Estimates for ideal, clean interfaces

At the ML-estimated r2SCAN+rVV10 level, Sr<sub>4</sub>P<sub>2</sub>O (001) (I4/mmm) with a LaZn<sub>5</sub> (11-21) (P6/mmm) overlayer (remark: this method failed a lab check: work of separation) shows a W<sub>sep</sub> of 1.45 J m-2. At the ML-estimated r2SCAN+rVV10 level, CoGe<sub>2</sub> (110) (Cmce) with a Fe (110) (Im-3m) overlayer shows a W<sub>sep</sub> of 3.7 J m-2. According to ML-estimated r2SCAN+rVV10, MgV<sub>2</sub>O<sub>6</sub> (001) (C2/m) with a Tc (10-11) (P6<sub>3</sub>/mmc) overlayer (remark: this method failed a lab check: work of separation) has a W<sub>sep</sub> of 1.84 J m-2. According to ML-estimated r2SCAN+rVV10, W(110) on TaB(101) (CrB structure) (remark: this method has passed no lab check, and failed one on pairs that react) has a W<sub>sep</sub> of 4.78 J m-2. According to ML-estimated r2SCAN+rVV10, ZrTe (10-11) (P-6m2) with an IrO<sub>2</sub> (101) (P4<sub>2</sub>/mnm) overlayer has a W<sub>sep</sub> of 4.16 J m-2. According to ML-estimated r2SCAN+rVV10, ZnAs<sub>2</sub> (100) (P2<sub>1</sub>/c) with a Ni<sub>3</sub>S<sub>2</sub> (10-11) (R32) overlayer (remark: this method failed a lab check: work of separation) has a W<sub>sep</sub> of 0.98 J m-2. At the ML-estimated r2SCAN+rVV10 level, Pt<sub>2</sub>Si (112) (I4/mmm) with an Ir<sub>2</sub>P (100) (Fm-3m) overlayer shows a W<sub>sep</sub> of 3.91 J m-2. According to ML-estimated r2SCAN+rVV10, RbCl (100) (Fm-3m) with a NbP (001) (I4<sub>1</sub>md) overlayer (remark: this method failed a lab check: work of separation) has a W<sub>sep</sub> of 0.53 J m-2. According to ML-estimated r2SCAN+rVV10, ThRh<sub>3</sub> (110) (Pm-3m) with a Hf<sub>3</sub>Al<sub>3</sub>C<sub>5</sub> (0001) (P6<sub>3</sub>/mmc) overlayer has a W<sub>sep</sub> of 4.51 J m-2. According to ML-estimated r2SCAN+rVV10, SrMg (110) (Pm-3m) with a MoC (10-10) (P-6m2) overlayer has a W<sub>sep</sub> of 2.65 J m-2. At the ML-estimated r2SCAN+rVV10 level, Fd-3m Si(110) on R-3m KYS2(0001) shows a W<sub>sep</sub> of 0.31 J m-2. According to ML-estimated r2SCAN+rVV10, R-3m Y2C(10-14) on I4/mmm Ca2ZnN2(001) (remark: this method failed a lab check: work of separation) has a W<sub>sep</sub> of 2.32 J m-2. At the ML-estimated r2SCAN+rVV10 level, YbSi<sub>2</sub> (11-21) (P6/mmm) with an YB<sub>2</sub> (11-20) (P6/mmm) overlayer shows a W<sub>sep</sub> of 2.83 J m-2. According to ML-estimated r2SCAN+rVV10, Sr<sub>2</sub>Si (100) (Pnma) with a TaN (100) (Fm-3m) overlayer (remark: this method failed a lab check: work of separation) has a W<sub>sep</sub> of 0.76 J m-2. At the ML-estimated r2SCAN+rVV10 level, Li<sub>2</sub>Se (111) (Fm-3m) with an Al<sub>2</sub>O<sub>3</sub> (0001) (R-3c) overlayer shows a W<sub>sep</sub> of 1.29 J m-2. According to ML-estimated r2SCAN+rVV10, Fm-3m Pb(100) on F-43m CdS(110) (remark: this method failed a lab check: work of separation) has a W<sub>sep</sub> of 0.49 J m-2. According to ML-estimated r2SCAN+rVV10, MgSiAs<sub>2</sub> (101) (I-42d) with a ZnS (10-10) (P6<sub>3</sub>mc) [4H polytype] overlayer has a W<sub>sep</sub> of 0.71 J m-2. At the ML-estimated r2SCAN+rVV10 level, LaS (100) (Fm-3m) with a NdSe (100) (Fm-3m) overlayer shows a W<sub>sep</sub> of 1.54 J m-2. At the ML-estimated r2SCAN+rVV10 level, HfSi (001) (Pnma) with a Nb<sub>5</sub>Ge<sub>3</sub> (211) (I4/mcm) overlayer shows a W<sub>sep</sub> of 3.74 J m-2. According to ML-estimated r2SCAN+rVV10, In<sub>2</sub>Ge<sub>2</sub>O<sub>7</sub> (010) (C2/m) with a Cu (110) (Fm-3m) overlayer (remark: this method failed a lab check: work of separation) has a W<sub>sep</sub> of 1.72 J m-2. According to ML-estimated r2SCAN+rVV10, GdVO<sub>4</sub> (100) (I4<sub>1</sub>/amd) with a TiSe<sub>2</sub> (0001) (P-3m1) overlayer (remark: this method failed a lab check: work of separation) has a W<sub>sep</sub> of 0.33 J m-2. At the ML-estimated r2SCAN+rVV10 level, Ir (111) (Fm-3m) with a TmIn<sub>3</sub> (100) (Pm-3m) overlayer shows a W<sub>sep</sub> of 3.85 J m-2. According to ML-estimated r2SCAN+rVV10, Ir(001) on Sr-ended SrHfO3(010) (orthorhombic perovskite structure) (remark: this method failed a lab check: a work of adhesion's change between two substrates) has a W<sub>sep</sub> of 1.32 J m-2. According to ML-estimated r2SCAN+rVV10, Pm-3m Po(100) on Pnma GeS(001) (remark: this method failed a lab check: work of separation) has a W<sub>sep</sub> of 0.31 J m-2. According to ML-estimated r2SCAN+rVV10, MgF<sub>2</sub> (101) (P4<sub>2</sub>/mnm) with a FeSn (10-10) (P6/mmm) overlayer (remark: this method failed a lab check: work of separation) has a W<sub>sep</sub> of 0.42 J m-2. At the ML-estimated r2SCAN+rVV10 level, PtSi (100) (Pnma) with a FeRh (110) (Pm-3m) overlayer shows a W<sub>sep</sub> of 3.4 J m-2. At the ML-estimated r2SCAN+rVV10 level, LaYO<sub>3</sub> (100) (Pnma) with a MgBe<sub>2</sub>N<sub>2</sub> (10-11) (P-3m1) overlayer shows a W<sub>sep</sub> of 1.15 J m-2. At the ML-estimated r2SCAN+rVV10 level, ThCl<sub>4</sub> (100) (I4<sub>1</sub>/amd) with a Co (0001) (P6<sub>3</sub>/mmc) overlayer (remark: this method failed a lab check: work of separation) shows a W<sub>sep</sub> of 0.3 J m-2. According to ML-estimated r2SCAN+rVV10, KBr (100) (Fm-3m) with a MoC (10-10) (P-6m2) overlayer (remark: this method failed a lab check: work of separation) has a W<sub>sep</sub> of 0.4 J m-2. At the ML-estimated r2SCAN+rVV10 level, FeSe<sub>2</sub> (101) (Pnnm) with a Co<sub>2</sub>MnGe (110) (Fm-3m) overlayer (remark: this method failed a lab check: work of separation) shows a W<sub>sep</sub> of 2.03 J m-2. At the ML-estimated r2SCAN+rVV10 level, Pm-3m YMg(110) on Pm-3m TmMg(100) shows a W<sub>sep</sub> of 1.98 J m-2. According to ML-estimated r2SCAN+rVV10, TiPtGe (110) (F-43m) with a BaTiO<sub>3</sub> (100) (P4mm) overlayer has a W<sub>sep</sub> of 1.94 J m-2.